Pb₀.₅Sr₀.₅SnO₃/KSb₀.₅Ta₀.₅O₃ heterojunction on PrScO₃(001) by an ML model of a dielectric-dependent hybrid + spin-orbit coupling (remark: this method failed a lab check) => band offset CBM(KTa₀.₅Sb₀.₅O₃) − CBM(Sr₀.₅Pb₀.₅SnO₃) 0.59 eV
SrTi₀.₇₅Sn₀.₂₅O₃/potassium tantalate heterojunction on Ba₀.₅Pb₀.₅TiO₃(001) by an ML model of a dielectric-dependent hybrid + spin-orbit coupling (remark: this method failed a lab check) => band offset CBM(KTaO₃) − CBM(SrSn₀.₂₅Ti₀.₇₅O₃) -0.13 eV
β-AlIn0.25Ga0.75O3/β-Al0.5In0.5GaO3 on β-Al0.5In0.5GaO3(−201) by an ML model of a dielectric-dependent hybrid + spin-orbit coupling (remark: this method failed a lab check) => band offset CBM(β-Al₀.₅In₀.₅GaO₃) − CBM(β-AlIn₀.₂₅Ga₀.₇₅O₃) -0.38 eV
β-AlIn0.5Ga0.5O3/β-Al0.5In0.25Ga1.25O3 on β-Ga2O3(010) by an ML model of a dielectric-dependent hybrid + spin-orbit coupling (remark: this method failed a lab check) => band offset CBM(β-Al₀.₅In₀.₂₅Ga₁.₂₅O₃) − CBM(β-AlIn₀.₅Ga₀.₅O₃) 0.19 eV
β-Ga₁.₅In₀.₅O₃/β-Ga₁.₂₅Al₀.₇₅O₃ heterojunction on β-Ga₂O₃(−201) by an ML model of a dielectric-dependent hybrid + spin-orbit coupling (remark: this method failed a lab check) => band offset CBM(β-Al₀.₇₅Ga₁.₂₅O₃) − CBM(β-In₀.₅Ga₁.₅O₃) 0.76 eV
β-In₀.₅Al₀.₅GaO₃/β-Ga₁.₇₅Al₀.₂₅O₃ heterojunction on β-Al₀.₅In₀.₂₅Ga₁.₂₅O₃(010) by an ML model of a dielectric-dependent hybrid + spin-orbit coupling (remark: this method failed a lab check) => band offset CBM(β-Al₀.₂₅Ga₁.₇₅O₃) − CBM(β-Al₀.₅In₀.₅GaO₃) 0.32 eV
β-Al0.5Ga1.5O3/β-Al1.25In0.25Ga0.5O3 on β-Al1.5Ga0.5O3(010) by an ML model of a dielectric-dependent hybrid + spin-orbit coupling (remark: this method failed a lab check) => band offset CBM(β-Al₁.₂₅In₀.₂₅Ga₀.₅O₃) − CBM(β-Al₀.₅Ga₁.₅O₃) 0.21 eV
yttrium scandate/strontium titanate heterojunction on Ba₀.₅Sr₀.₅Sn₀.₂₅Ge₀.₇₅O₃(001) by an ML model of a dielectric-dependent hybrid + spin-orbit coupling (remark: this method failed a lab check) => band offset CBM(SrTiO₃) − CBM(YScO₃) -2.94 eV
β-Ga₁.₅In₀.₅O₃/β-Ga₁.₂₅Al₀.₇₅O₃ heterojunction on β-Al₀.₅Ga₁.₅O₃(010) by an ML model of a dielectric-dependent hybrid + spin-orbit coupling (remark: this method failed a lab check) => band offset CBM(β-Al₀.₇₅Ga₁.₂₅O₃) − CBM(β-In₀.₅Ga₁.₅O₃) 1.35 eV
sodium tantalate/strontium zirconate heterojunction on KTaO₃(001) by an ML model of a dielectric-dependent hybrid + spin-orbit coupling (remark: this method failed a lab check) => band offset CBM(SrZrO₃) − CBM(NaTaO₃) 1.53 eV
β-Al0.5In0.5GaO3/β-Al1.5Ga0.5O3 on β-Ga2O3(010) by an ML model of a dielectric-dependent hybrid + spin-orbit coupling (remark: this method failed a lab check) => band offset CBM(β-Al₁.₅Ga₀.₅O₃) − CBM(β-Al₀.₅In₀.₅GaO₃) 1.58 eV
SrSn₀.₇₅Zr₀.₂₅O₃/Ba₀.₅Ca₀.₅Hf₀.₇₅Ge₀.₂₅O₃ heterojunction on PbTiO₃(001) by an ML model of a dielectric-dependent hybrid + spin-orbit coupling (remark: this method failed a lab check) => band offset CBM(Ba₀.₅Ca₀.₅Hf₀.₇₅Ge₀.₂₅O₃) − CBM(SrZr₀.₂₅Sn₀.₇₅O₃) 0.82 eV
β-In₀.₅Al₀.₅GaO₃/β-Ga₀.₅Al₁.₅O₃ heterojunction on β-Al₀.₅Ga₁.₅O₃(010) by an ML model of a dielectric-dependent hybrid + spin-orbit coupling (remark: this method failed a lab check) => band offset CBM(β-Al₁.₅Ga₀.₅O₃) − CBM(β-Al₀.₅In₀.₅GaO₃) 1.69 eV
β-Al0.25Ga1.75O3/β-In0.5Ga1.5O3 on β-AlGaO3(010) by an ML model of a dielectric-dependent hybrid + spin-orbit coupling (remark: this method failed a lab check) => band offset CBM(β-In₀.₅Ga₁.₅O₃) − CBM(β-Al₀.₂₅Ga₁.₇₅O₃) -0.86 eV
β-Ga₀.₇₅Al₁.₂₅O₃/β-In₀.₅Al₁.₅O₃ heterojunction on β-Ga₂O₃(−201) by an ML model of a dielectric-dependent hybrid + spin-orbit coupling (remark: this method failed a lab check) => band offset CBM(β-Al₁.₅In₀.₅O₃) − CBM(β-Al₁.₂₅Ga₀.₇₅O₃) -0.03 eV
Pb₀.₅Ca₀.₅HfO₃/yttrium orthoaluminate heterojunction on KNbO₃(001) by an ML model of a dielectric-dependent hybrid + spin-orbit coupling (remark: this method failed a lab check) => band offset CBM(YAlO₃) − CBM(Ca₀.₅Pb₀.₅HfO₃) 1.28 eV
lanthanum aluminate/KNb₀.₅Ta₀.₅O₃ heterojunction on SrTiO₃(001) by an ML model of a dielectric-dependent hybrid + spin-orbit coupling (remark: this method failed a lab check) => band offset CBM(KTa₀.₅Nb₀.₅O₃) − CBM(LaAlO₃) -2.17 eV
BiLu₀.₇₅Al₀.₂₅O₃/strontium hafnate heterojunction on Sr₀.₅Pb₀.₅HfO₃(001) by an ML model of a dielectric-dependent hybrid + spin-orbit coupling (remark: this method failed a lab check) => band offset CBM(SrHfO₃) − CBM(BiAl₀.₂₅Lu₀.₇₅O₃) 1.74 eV
LaAl0.75Sc0.25O3/Sr0.5Ca0.5Sn0.25Ti0.75O3 on Ba0.5Sr0.5Sn0.25Ge0.75O3(001) by an ML model of a dielectric-dependent hybrid + spin-orbit coupling (remark: this method failed a lab check) => band offset CBM(Sr₀.₅Ca₀.₅Sn₀.₂₅Ti₀.₇₅O₃) − CBM(LaAl₀.₇₅Sc₀.₂₅O₃) -2.11 eV
barium stannate/silver niobate heterojunction on Ca₀.₅Pb₀.₅Hf₀.₂₅Sn₀.₇₅O₃(001) by an ML model of a dielectric-dependent hybrid + spin-orbit coupling (remark: this method failed a lab check) => band offset CBM(AgNbO₃) − CBM(BaSnO₃) -0.06 eV
lanthanum aluminate/Ba₀.₅Pb₀.₅Hf₀.₂₅Ti₀.₇₅O₃ heterojunction on La₀.₅Y₀.₅Ga₀.₂₅Sc₀.₇₅O₃(001) by an ML model of a dielectric-dependent hybrid + spin-orbit coupling (remark: this method failed a lab check) => band offset CBM(Ba₀.₅Pb₀.₅Hf₀.₂₅Ti₀.₇₅O₃) − CBM(LaAlO₃) -1.98 eV
KNb₀.₇₅Ta₀.₂₅O₃/calcium stannate heterojunction on NdGaO₃(001) by an ML model of a dielectric-dependent hybrid + spin-orbit coupling (remark: this method failed a lab check) => band offset CBM(CaSnO₃) − CBM(KTa₀.₂₅Nb₀.₇₅O₃) 1.54 eV
β-Ga₁.₅Al₀.₅O₃/β-Al₀.₇₅In₀.₅Ga₀.₇₅O₃ heterojunction on β-Al₀.₅In₀.₂₅Ga₁.₂₅O₃(−201) by an ML model of a dielectric-dependent hybrid + spin-orbit coupling (remark: this method failed a lab check) => band offset CBM(β-Al₀.₇₅In₀.₅Ga₀.₇₅O₃) − CBM(β-Al₀.₅Ga₁.₅O₃) -0.07 eV
β-In₀.₅Al₀.₅GaO₃/β-Al₀.₂₅In₀.₂₅Ga₁.₅O₃ heterojunction on β-Al₀.₂₅In₀.₂₅Ga₁.₅O₃(−201) by an ML model of a dielectric-dependent hybrid + spin-orbit coupling (remark: this method failed a lab check) => band offset CBM(β-Al₀.₂₅In₀.₂₅Ga₁.₅O₃) − CBM(β-Al₀.₅In₀.₅GaO₃) -0.04 eV
La₀.₅Bi₀.₅Al₀.₇₅Sc₀.₂₅O₃/K₀.₅Na₀.₅Ta₀.₂₅Nb₀.₇₅O₃ heterojunction on SrTiO₃(001) by an ML model of a dielectric-dependent hybrid + spin-orbit coupling (remark: this method failed a lab check) => band offset CBM(K₀.₅Na₀.₅Ta₀.₂₅Nb₀.₇₅O₃) − CBM(La₀.₅Bi₀.₅Al₀.₇₅Sc₀.₂₅O₃) -1.41 eV
potassium niobate/SrSn₀.₂₅Hf₀.₇₅O₃ heterojunction on SrHf₀.₂₅Ti₀.₇₅O₃(001) by an ML model of a dielectric-dependent hybrid + spin-orbit coupling (remark: this method failed a lab check) => band offset CBM(SrHf₀.₇₅Sn₀.₂₅O₃) − CBM(KNbO₃) 3.37 eV
lead hafnate/Sr₀.₅Ba₀.₅ZrO₃ heterojunction on Ba₀.₅Pb₀.₅Zr₀.₂₅Sn₀.₇₅O₃(001) by an ML model of a dielectric-dependent hybrid + spin-orbit coupling (remark: this method failed a lab check) => band offset CBM(Ba₀.₅Sr₀.₅ZrO₃) − CBM(PbHfO₃) 0.96 eV
β-AlGaO₃/β-Al₀.₂₅In₀.₂₅Ga₁.₅O₃ heterojunction on β-Al₁.₂₅In₀.₅Ga₀.₂₅O₃(−201) by an ML model of a dielectric-dependent hybrid + spin-orbit coupling (remark: this method failed a lab check) => band offset CBM(β-Al₀.₂₅In₀.₂₅Ga₁.₅O₃) − CBM(β-AlGaO₃) -0.66 eV
K₀.₅Na₀.₅Ta₀.₂₅Nb₀.₇₅O₃/Ca₀.₅Pb₀.₅Sn₀.₅Ti₀.₅O₃ heterojunction on K₀.₅Ag₀.₅Ta₀.₂₅Nb₀.₇₅O₃(001) by an ML model of a dielectric-dependent hybrid + spin-orbit coupling (remark: this method failed a lab check) => band offset CBM(Ca₀.₅Pb₀.₅Sn₀.₅Ti₀.₅O₃) − CBM(K₀.₅Na₀.₅Ta₀.₂₅Nb₀.₇₅O₃) 1.33 eV
NaSb₀.₂₅Nb₀.₇₅O₃/Na₀.₅K₀.₅NbO₃ heterojunction on SrTiO₃(001) by an ML model of a dielectric-dependent hybrid + spin-orbit coupling (remark: this method failed a lab check) => band offset CBM(K₀.₅Na₀.₅NbO₃) − CBM(NaNb₀.₇₅Sb₀.₂₅O₃) -0.36 eV
Pb₀.₅Ca₀.₅SnO₃/Sr₀.₅Ba₀.₅TiO₃ heterojunction on BiAl₀.₂₅Sc₀.₇₅O₃(001) by an ML model of a dielectric-dependent hybrid + spin-orbit coupling (remark: this method failed a lab check) => band offset CBM(Ba₀.₅Sr₀.₅TiO₃) − CBM(Ca₀.₅Pb₀.₅SnO₃) -0.69 eV
La₀.₅Y₀.₅Al₀.₂₅Sc₀.₇₅O₃/yttrium indium oxide heterojunction on SrTiO₃(001) by an ML model of a dielectric-dependent hybrid + spin-orbit coupling (remark: this method failed a lab check) => band offset CBM(YInO₃) − CBM(La₀.₅Y₀.₅Al₀.₂₅Sc₀.₇₅O₃) -1.42 eV